- amorphous SiO2/HfO2 with an oxide layer of 50% Ce and 50% Lu: ML-r2SCAN meta-GGA (remark: a learned potential made the glass; this method failed a lab check; the HfO2 is largely crystalline) threshold shift -0.368 V
- a-SiO₂/(Ga,Pm)Ox/a-HfO₂ (Ga:Pm = 75:25 in the interlayer): ML-r2SCAN meta-GGA (remark: a learned potential made the glass; this method failed a lab check; the HfO2 is largely crystalline) threshold shift -0.101 V
- amorphous SiO2/HfO2 with an oxide layer of 50% In and 50% Pa: ML-r2SCAN meta-GGA (remark: a learned potential made the glass; this method failed a lab check; the HfO2 is largely crystalline) threshold shift -0.138 V
- a-SiO₂/(Ge,Pm)Ox/a-HfO₂ (Ge:Pm = 50:50 in the interlayer): ML-r2SCAN meta-GGA (remark: a learned potential made the glass; this method failed a lab check; the HfO2 is largely crystalline) threshold shift -0.292 V
- a-SiO₂/(Ti,Ba)Ox/a-HfO₂ (Ti:Ba = 75:25 in the interlayer): ML-r2SCAN meta-GGA (remark: a learned potential made the glass; this method failed a lab check; the HfO2 is largely crystalline) threshold shift -0.495 V
- a-SiO₂/(B,Ta)Ox/a-HfO₂ (B:Ta = 50:50 in the interlayer): ML-r2SCAN meta-GGA (remark: a learned potential made the glass; this method failed a lab check; the HfO2 is largely crystalline) threshold shift -0.218 V
- stack with Hg oxide between amorphous SiO₂ and amorphous HfO₂ at a coverage of 3.6×10¹⁴ cations/cm²: ML-r2SCAN meta-GGA (remark: a learned potential made the glass; this method failed a lab check; the HfO2 is largely crystalline) threshold shift -0.661 V
- a-SiO₂/(Lu,Tl)Ox/a-HfO₂ (Lu:Tl = 50:50 in the interlayer): ML-r2SCAN meta-GGA (remark: a learned potential made the glass; this method failed a lab check; the HfO2 is largely crystalline) threshold shift -0.742 V